Estimates, from a fitted model

Table. ML-estimated bulk modulus [gigapascals].
Zr15C4O5 | 173
Ge13Os | 91
MgAs3 | 44.4
Tb2BaSi2O8 | 107
Fe2Ga4O9 | 201
Ca2NCl | 66
HoF3O12 (space group P63/m, no. 176) | 14.4
Re0.32Pd0.68 (space group P63/mmc, no. 194) | 244
Os4YSb12 | 110
SeO | 18.6
F3FeH9N3 (space group P-1, no. 2) | 26.6
Ca2ZnNi2(BiO4)2 | 90
Ca0.54Na0.46Os2As2 | 110
YTb3S6 | 80
BaGd2B2O7 | 109
Sb4Te3S3 | 32.9
Rb2LiSb (space group Fm-3m, no. 225) | 14.8
MgNaCl3 (space group Pm-3m, no. 221) | 31.8
Mo3Ag6Cl2O3 | 88
P4Hf3 | 135
Zr2.86N3.7O0.3 | 217
Ca(RuSb3)4 | 100
Ba0.92Ni4Sb4.37Sn7.63 | 83
V5Cs3O14 | 37.8